Estimates, from a fitted model

Each compound, then its ML-estimated energy gap [eV]
NaGd(Ru2O5)2, 0.50
CuHf0.2C0.8SNI0.01 (space group R3m, No. 160), 3.3
chromium thiochloride (CrSCl), 1.6
Rb2HgSe2(H2O)2 (space group Cccm), 2.4
LuCrOSe2, 0.8
GdSc3Cd4O10, 3.8
KTa3O8, 4.1
Sn4Se3, 0.64
TmTlTe8Si3, 1.0
ZnGa4As4S, 1.6
PH9InC3I3, 2.8
ZrIn2Ge4Te3Se6, 0.9
Zn0.21Cu0.79O, 1.7
Mo0.76W0.24S0.28Se1.72, 1.6
NbAg3S4 (space group P-43m), 2.5
K3Ce3TlErSe8, 2.0